These calculated values have been blurred a little, so none is exact.

Modelling a Ga vacancy defect complexed with substitutional S on the O site in β-Ga2O3 (remark: S_O–v_Ga can rearrange into a lower defect) with approximate DFT-HSE06, one finds that the trap level E_t − E_v (-1/-3) is about 2.7 eV.
Turning to MoS2 (0001) [P6_3/mmc]/CsF (100) [Fm-3m], the approximate r2SCAN+rVV10 with HSE06 band edges VBO (MoS2 − CsF) amounts to about 0.7 eV.
The approximate HSE06 + SOC functional places the shift in the Schottky barrier for electrons for a-Ni0.50Si0.50/Si (contact sample 4, dopant: Sn_Si, plane 5, site 3, NN: 4 Si) at about 0.08 eV.
For a system consisting of substitutional Si on the Hf site complexed with substitutional Al on the Zr site in monoclinic ordered Hf0.5Zr0.5O2 (Pc, ordered arrangement of the alloy atoms), the approximate DFT-r2SCAN trap level E_t − E_v (0/-1) is 0.5 eV.
Next is a β-(Al0.625Ga0.375)2O3/β-Al0.75In0.25GaO3 heterostructure (substrate: β-Al1.25Ga0.75O3(010)) (remark: this method failed a lab check: barrier for holes), where approximate dielectric-dependent hybrid + SOC puts the VBO (β-Al1.25Ga0.75O3 − β-Al0.75In0.25GaO3) at about -0.2 eV.
Within approximate HSE06 + SOC, the CBO (Ge0.9375Sn0.0625 − Si) for a Si/GeSn (Sn fraction 0.0625) heterostructure (substrate: Si0.5Ge0.5(110)) comes to 0.35 eV.
With approximate HSE06 + SOC, the CBO (In0.75Al0.25As − InAs0.6875P0.3125) for InAs0.6875P0.3125/In0.75Al0.25As on In0.8125Ga0.1875As(001) is about 0.3 eV.
Density functional theory with approximate r2SCAN+rVV10 with HSE06 band edges puts the VBO (WS2 − CF) for the CF/WS2 vdW heterojunction (remark: this method failed a lab check: barrier for holes) at 3.22 eV.
In approximate r2SCAN+rVV10 with HSE06 band edges, the CBO (CdCl2 − In2Se3-tet) associated with the CdCl2/In2Se3-tet vdW heterojunction is about 0.36 eV.
Note that the approximate DFT-r2SCAN relative energy of the most stable configuration found at 4.01 Å separation (q = -1, closest pair set to zero) for a substitutional Sn atom complexed with a substitutional In atom in diamond-cubic Ge (Fd-3m) is about -0.29 eV.
Turning to interfacial Zn occupying Al or Ga lattice sites in the Al0.5Ga0.5As/GaAs(001) heterostructure (1.56 x 10^14 cm^-2), the approximate DFT-r2SCAN partitioning energy (bulk Al0.5Ga0.5As minus bulk GaAs) amounts to about 0.3 eV.
For reference, the approximate DFT-r2SCAN grain boundary segregation free energy for In-doped Ti at 750 K is about -0.20 eV.
If approximate r2SCAN+rVV10 with HSE06 band edges is used for the BiTeBr/WSi2N4 vdW heterojunction, the resulting CBO (BiTeBr − WSi2N4) is about -2.58 eV.
Evaluating the n-type Schottky barrier height for Nb5Si3 on Si(001), with segregated Se (remark: this method failed its lab check) with approximate r2SCAN with HSE06 band edges gives 0.5 eV.
Density functional theory with approximate DFT-HSE06 puts the E_b (neutral pair from neutral constituents, isolated defects minus complex) for a S vacancy defect complexed with substitutional N on the S site in 2H-MoS2 at about 1.1 eV.
For reference, the approximate PBE0 E_b ((Be_Al–Li_Al)^+1 formed from Be_Al^0 + Li_Al^+1, isolated defects minus complex) for substitutional Li on the Al site complexed with substitutional Be on the Al site in 2H-AlN is 0.1 eV.
